Read every value below as a machine-learned estimate of what the stated method would give, not as a calculation or measurement. Some random noise has been added.

For the interface between Au(111) and zinc blende-type SiC(110) containing N impurities at 1.3e15 cm⁻² (remark: not checked against measurements), we find the estimated r2SCAN interfacial work of separation to be 0.2 J/m².
Based on estimated HSE06, the pair binding energy (neutral charge states, negative if unbound) for the nearest-neighbour pair of S at a site normally held by Si and an extra N atom between lattice sites in SiGe is estimated at about 1.4 eV.
For one S atom in an interstitial position paired with the Sn-on-Si substitution at nearest-neighbour distance in SiGe (F-43m), the binding energy (neutral pair relative to its separate neutral parts, positive if bound) expected from estimated HSE06 is 0.13 eV.
Note on a pair of adjacent defects in germanium comprising the C_Ge substitutional defect and a single B interstitial: binding energy (neutral pair relative to its separate neutral parts, positive if bound) with estimated HSE06 is about 2.3 eV.
The estimated HSE06 value of the defect-defect binding energy for interstitial H as a nearest neighbour of Zr on the Cu sublattice in Cu2O (Pn-3m) (remark: all defects neutral) is 2.2 eV.
The estimated HSE06 data give the pair dissociation energy (energy needed to split the neutral pair into isolated neutral defects) for the nearest-neighbour pair of a single Pt atom replacing Ge and an interstitial Sc atom in SiGe, ordered as zinc blende (the real alloy is random) as 2.0 eV.
Applied to a layer of Au(111) on a substrate of VSi2(0001) (C40 structure) with an amount of B equivalent to 1.00 ML sandwiched between them (remark: not checked against measurements), estimated r2SCAN gives the impurity-modified work of separation as 1.8 J/m2.
If you need the segregation energy (best interface site versus semiconductor bulk, negative values favour pile-up) for an extra Mo atom between lattice sites placed at the Hf-on-Ge(001) interface (remark: an idealized interface), estimated r2SCAN gives -4.15 eV.
